Estimated by a model fitted to DFT

With surrogate r²SCAN+rVV10, we obtain for AuSn$_{4}$ (010) (Ccce) covered by RuO$_{2}$ (110) (P4$_{2}$/mnm) a work of separation of 1.88 J/m². With surrogate r²SCAN+rVV10, we obtain for Mo (100) (Im$\bar{3}$m) covered by Fe$_{3}$Al (100) (Fm$\bar{3}$m) a work of separation of 5.06 J/m². With surrogate r²SCAN+rVV10, we obtain for a film of Cu$_{3}$Au (111) on Si-terminated Mo$_{3}$Si (110) (remark: this method has passed no lab check, and failed one on pairs that react) a work of separation of 2.81 J/m². With surrogate r²SCAN+rVV10, we obtain for AgInO$_{2}$ (01$\bar{1}$2) (R$\bar{3}$m) covered by IrO$_{2}$ (100) (P4$_{2}$/mnm) (remark: this method failed a lab check: work of separation) a work of separation of 2.19 J/m².